Estimates, from a fitted model

For each compound: ML-estimated Young modulus [GPa]; ML-estimated atomic volume Ω [Å³]; ML-estimated bulk modulus [GPa]; ML-estimated melting point [K]
Sc0.44Yb1.56Si2O7 | 194 12.28 160 2128
Hf2.62Ni2Sn0.38 (P42/mnm) | 185 16.94 150 1846
Zn2.97Ba0.03MoN4 | 165 12.47 150 1669
BiSi2 | 78 23.7 57 859
Ta0.99Lu0.01C0.94 | 503 11.05 340 4113
Hf4NbC4O | 396 12.36 240 3417
O(Fe3Ge2)2 | 164 12.68 160 1293
CoTi3C | 235 13.30 170 1866
Dy3Se4 (I-43d) | 89 23.6 80 2129
La0.62N0.38 | 89 22.5 76 1894
InZn3Sb | 54 21.9 48 548
Sr(HO)2 | 48.4 11.96 32 1016
Nb0.43Ti1.57TlC (P63/mmc) | 211 15.23 150 1976
Nb1.6Mn1.4 | 221 14.66 170 2031
Si4GaN3 | 210 13.41 110 1632
Mn0.7Fe0.3B | 358 8.48 220 1932
V3NCl | 165 12.84 130 1779
Ru2Ga | 240 13.79 240 1721
Zn6S | 93 16.99 68 877
ZrN5 | 74 13.07 50 881
Y0.64Ho0.36Ag3 | 82 19.90 80 1236
Zr0.86Ti1.14O4 | 227 11.10 170 2172
NbTiZrHfC4 | 442 11.81 240 3277
Hf0.63Nb0.37B2 (P6/mmm) | 557 9.47 260 3529